Approximate values from a learned model for real and hypothetical materials (not simulated directly)

With ML-r²SCAN, we obtain for the (0001) face of In3Tl2NaF12 (space group R-3m, rhombohedral) an ionization energy of 7.10 eV.
Calculations on the (2-1-11) face of ThCaI6 (space group P-31c, trigonal) with ML-r²SCAN+rVV10 yield an ionization energy of 6.70 eV.
With ML-r²SCAN+rVV10, we obtain for the (0001) face of Zn3Ge6As2P8 (space group R3, rhombohedral) an ionization energy of 5.19 eV.
Calculations on the (110) surface of ZnCrAsO6 (space group P42nm) with ML-r²SCAN+U yield an ionization energy of 7.04 eV.
With ML-r²SCAN, we obtain for the (11-20) face of Sb3ScO6 (space group R-3, rhombohedral) an ionization energy of 5.41 eV.
Calculations on the (21-34) face of Bi3Mg6Sb (space group R-3, rhombohedral) with ML-r²SCAN yield an ionization energy of 4.41 eV.
Calculations on the (111) face of Rb2Se (space group Fm-3m, cubic) with ML-r²SCAN yield an ionization energy of 3.16 eV.
With ML-r²SCAN, we obtain for the (110) surface of Tl2Pt2S7 (space group Fd-3m) an ionization energy of 5.32 eV.
Calculations on the (101) face of Lu2Ca2O5 (space group Pbca, orthorhombic) with ML-r²SCAN yield an ionization energy of 4.60 eV.
Calculations on the (01-1) surface of AlSe (space group P1) with ML-r²SCAN yield an ionization energy of 5.67 eV.
With ML-r²SCAN, we obtain for the (11-1) surface of BaCa6Pd3O12 (space group P2/c) an ionization energy of 3.81 eV.
Calculations on the (110) face of InKGe4Se6S4 (space group C2221, orthorhombic) with ML-r²SCAN+rVV10 yield an ionization energy of 5.65 eV.
With ML-r²SCAN+D4, we obtain for the (120) face of ordered GeSe0.25Te0.75 (space group P-1, triclinic) an ionization energy of 4.73 eV.
With ML-r²SCAN+rVV10, we obtain for the (101) face of VCs4Te4 (space group P42/nmc, tetragonal) an ionization energy of 2.77 eV.
Calculations on the (0001) face of Au3FrS2 (space group P-3m1, trigonal) with ML-r²SCAN+rVV10 yield an ionization energy of 4.02 eV.
Calculations on the (001) surface of CrOAt (space group Pmmn) with ML-r²SCAN+rVV10 yield an ionization energy of 5.07 eV.
With ML-r²SCAN+rVV10, we obtain for the (100) face of Sc2LaO3F3 (space group Pbcm, orthorhombic) an ionization energy of 6.57 eV.
Calculations on the (110) face of GeSi2S6 (space group Ibam, orthorhombic) with ML-r²SCAN+rVV10 yield an ionization energy of 6.33 eV.
Calculations on the (010) surface of TiTl17Ag3F24 (space group Immm) with ML-r²SCAN yield an ionization energy of 5.00 eV.
Calculations on the (110) face of CdBa2AsP (space group Cmc21, orthorhombic) with ML-r²SCAN yield an ionization energy of 3.05 eV.
With ML-r²SCAN+rVV10, we obtain for the (010) face of AlNO4 (space group P21/c, monoclinic) an ionization energy of 8.29 eV.
With ML-r²SCAN, we obtain for the (110) face of La2SiO5 (space group C2/c, monoclinic) an ionization energy of 5.93 eV.
Calculations on the (100) face of Mg2GeO4 (space group Pnma, orthorhombic) with ML-r²SCAN+U yield an ionization energy of 6.05 eV.
Calculations on the (01-18) face of LuAu2SbO6 (space group R-3, rhombohedral) with ML-r²SCAN yield an ionization energy of 5.61 eV.